Surrogate-model predictions

crystal	theory	remark	work of separation [J/m²]
cubic TmMg(100)/rhombohedral HgIn(10-14)	ML-predicted r²SCAN+rVV10	-	2.64
Be(0001) on ReO3(110) (rhenium trioxide structure)	ML-predicted r²SCAN+rVV10	this method has passed no lab check, and failed one on pairs that react	2.01
β′-NbRu(110)/trigonal SrMg2As2(10-11)	ML-predicted r²SCAN+rVV10	this method failed a lab check: work of separation	1.66
tetragonal ZrAl3(001)/cubic HfN(100)	ML-predicted r²SCAN+rVV10	-	2.13
tetragonal CdAs2(100)/SnSe(100) (Pnma)	ML-predicted r²SCAN+rVV10	-	0.59
tetragonal Zr5Te4(100)/orthorhombic ZrSi(010)	ML-predicted r²SCAN+rVV10	-	1.06
cubic ZnS(111)A/trigonal CaI2(0001)	ML-predicted r²SCAN+rVV10	-	0.18
Pm-3n Cr3Si(111) on P63/mmc Ti2AlN(0001)	ML-predicted r²SCAN+rVV10	-	4.86
trigonal Ag2F(10-10)/rhombohedral CuAlO2(01-12)	ML-predicted r²SCAN+rVV10	this method failed a lab check: work of separation	1.32
Cu(001) on Sr-ended SrHfO3(010) (orthorhombic perovskite structure)	ML-predicted r²SCAN+rVV10	this method failed a lab check: a work of adhesion's change between two substrates	1.08
Pca21 ZrO2(100) on Pm-3m CsHgF3(100)	ML-predicted r²SCAN+rVV10	-	1.4
face-centered cubic Ni(100)/orthorhombic SrSnO3(101)	ML-predicted r²SCAN+rVV10	this method failed a lab check: work of separation	2.35
hexagonal NbAu2(11-20)/cubic Ca(100)	ML-predicted r²SCAN+rVV10	-	2.47
cubic BaS(100)/orthorhombic Si2CN4(100)	ML-predicted r²SCAN+rVV10	-	1.07
Co(0001) bonded to NbB(111)	ML-predicted r²SCAN+rVV10	this method has passed no lab check, and failed one on pairs that react	4.48
tetragonal Pd4S(001)/CsCl-type TlCl(100)	ML-predicted r²SCAN+rVV10	this method failed a lab check: work of separation	1.07
Fm-3m ZrC(100) on Pna21 ZnSiN2(010)	ML-predicted r²SCAN+rVV10	this method failed a lab check: work of separation	1.62
hexagonal BaNiO3(10-10)/hexagonal AlN(0001)A	ML-predicted r²SCAN+rVV10	-	1.43
hexagonal Pd2Ge(10-10)/γ-AgI(110)	ML-predicted r²SCAN+rVV10	this method failed a lab check: work of separation	1.1
α-Pt2Si(112)/cubic AcH2(111)	ML-predicted r²SCAN+rVV10	-	2.49
Tl(0001) bonded to CeO2(110)	ML-predicted r²SCAN+rVV10	this method failed a lab check: a work of adhesion's change between two substrates	0.87
R-3m SrSn2As2(0001) on Fm-3m TbTe(100)	ML-predicted r²SCAN+rVV10	-	0.52
tetragonal Sn(110)/rhombohedral Sb(01-15)	ML-predicted r²SCAN+rVV10	-	0.75
hexagonal Dy(10-10)/orthorhombic Pt2Ge3(201)	ML-predicted r²SCAN+rVV10	-	3.16
P4/mbm Mo3B2(110) on Immm V3B4(001)	ML-predicted r²SCAN+rVV10	-	6.04
cubic LaTe(100)/rutile IrO2(101)	ML-predicted r²SCAN+rVV10	-	2.97
tetragonal SnO2(100)/rhombohedral CdCN2(11-20)	ML-predicted r²SCAN+rVV10	-	0.63
orthorhombic PbZrO3(001)/rhombohedral CuAlO2(01-12)	ML-predicted r²SCAN+rVV10	-	1.82
orthorhombic Pd3B(001)/L12 NbRh3(100)	ML-predicted r²SCAN+rVV10	-	4.05
orthorhombic BaAg2(112)/hexagonal Tm(0001)	ML-predicted r²SCAN+rVV10	-	1.99
cubic HfW2(110)/cubic CuCl(110)	ML-predicted r²SCAN+rVV10	this method failed a lab check: work of separation	2.7
monoclinic CoGe(110)/orthorhombic PbBr2(001)	ML-predicted r²SCAN+rVV10	this method failed a lab check: work of separation	0.68